{"compound": "BiAlN2", "space_group": "Pna21", "system": "interstitial Li", "method": "ML-HSE06", "remark": "further charges may be stable", "transition level above valence band (+1/0) [eV]": 2.07}
{"compound": "R-3 Y6WO12(10-11) on I4/mmm Cs2HgO2(001)", "method": "ML-r2SCAN+rVV10", "remark": "this method failed a lab check", "work of separation [J/m²]": 0.73}
{"compound": "KSmP4O12", "space_group": "C2/c", "system": "(110) surface", "method": "ML-r²SCAN", "remark": "4f levels left out", "ionization potential [eV]": 7.01}
{"compound": "Nd2Sn2O7 (210) surface", "space_group": "Fmmm, #69", "method": "ML-r²SCAN", "remark": "4f levels left out", "ionization potential [eV]": 5.95}
{"compound": "MnCrTe", "space_group": "P4/nmm, #129", "system": "neutral vacant Te site, tellurium chemical potential at its upper limit", "method": "ML-r²SCAN", "formation energy [eV]": 2.85}
{"compound": "BaAuZn2Al", "space_group": "Imm2, #44", "method": "ML-r²SCAN", "plasma frequency [eV]": 4.84}
{"compound": "Ti2SnN3", "space_group": "P-3m1, #164", "method": "ML-PBEsol+SOC", "resistivity at 300 K [μΩ cm]": 29.0}
{"compound": "Ti(0001)/baddeleyite-type ZrO2(−111)", "method": "ML-r2SCAN+rVV10 with HSE06 band edges", "electron barrier [eV]": 1.03}
{"compound": "V4Ir5Ga", "space_group": "P4/mmm", "method": "ML-GGA-PBEsol", "resistivity at 300 K [μΩ cm]": 19.1}
{"compound": "film of tetragonal YSi2(001) on MgO2H2(0001)", "method": "ML-r2SCAN+rVV10 with HSE06 band edges", "remark": "this method failed a lab check", "electron barrier [eV]": 4.71}
{"compound": "SiO2", "space_group": "P3221", "system": "Zr on Si's site", "method": "ML-PBE0", "remark": "further charges may be stable", "transition level above valence band (0/-1) [eV]": 7.92}
{"compound": "melt-quenched amorphous Ge0.14S0.86", "method": "ML-r2SCAN+D3", "remark": "a learned potential made the glass", "formation energy [eV/atom]": -0.07}